{"formula": "C6H3CsN2O6", "sg": "P-1", "xc": "ML-HSE", "estimated E_g [eV]": 3.17}
{"formula": "TiF5", "sg": "Pbcm", "case": "(100) surface, from the bulk band edges", "xc": "ML-HSE", "valence band maximum below the vacuum level [eV]": 11.25}
{"formula": "monoclinic VLiCl3", "sg": "Pm, no. 6", "xc": "ML-r²SCAN+U+rVV10", "estimated E_g [eV]": 3.25}
{"formula": "monoclinic C12H16N2O4Se", "sg": "C2, no. 5", "xc": "ML-r²SCAN", "formation energy per atom [eV/atom]": -0.25}
{"formula": "hexagonal Cu4Al4Gd3Sm", "sg": "P-62m, no. 189", "case": "neutral V_Al, Al-rich", "xc": "ML-r²SCAN", "formation energy [eV]": 2.02}
{"formula": "CoN/a-HfO2", "xc": "ML-r²SCAN", "remark": "a learned potential made the glass; this method failed a lab check", "effective work function [eV]": 4.30}
{"formula": "hexagonal ZnCo3Ta2", "sg": "P63/mmc, no. 194", "case": "(11-21) slab", "xc": "ML-r²SCAN", "surface formation energy [J/m²]": 2.65}
{"formula": "Fm-3m NbN(100) on Fm-3m Rb2S(110)", "xc": "ML-r²SCAN+rVV10", "remark": "this method failed a lab check", "W_sep [J/m²]": 0.64}
{"formula": "TlBaPtTaO6", "sg": "F-43m", "xc": "ML-HSE", "estimated E_g [eV]": 1.59}
{"formula": "β-ZrNBr", "case": "Al_Zr", "xc": "ML-DD-RSH-CAM", "remark": "further charges may be stable", "acceptor ionization energy (0/1−) [eV]": 0.60}
{"formula": "La6PdAg5", "sg": "Cmmm", "case": "(001) surface", "xc": "ML-r²SCAN", "surface formation energy [J/m²]": 0.89}
{"formula": "hexagonal ordered W0.75Mo0.25C", "sg": "P-6m2, no. 187", "case": "vacancy-mediated C self-diffusion, path: the easiest", "xc": "ML-r²SCAN on a learned potential's paths", "diffusion barrier [eV]": 3.61}
{"formula": "monoclinic TaPrO4", "sg": "P21/c, no. 14", "xc": "ML-r²SCAN", "total (electronic + ionic) dielectric constant": 43.4}
{"formula": "orthorhombic MgK2Br4", "sg": "Cmmm, no. 65", "case": "Ga_K", "xc": "ML-r²SCAN with HSE06 band edges", "remark": "further charges may be stable", "charge-state transition level (1+/0) referenced to the VBM [eV]": 2.32}
{"formula": "orthorhombic Mo2NbScSe2N2", "sg": "Pmm2, no. 25", "xc": "ML-r²SCAN", "formation energy per atom [eV/atom]": -1.05}
{"formula": "trigonal Au2Ag3LaCa3", "sg": "P-3m1, no. 164", "xc": "ML-r²SCAN", "plasma energy [eV]": 3.65}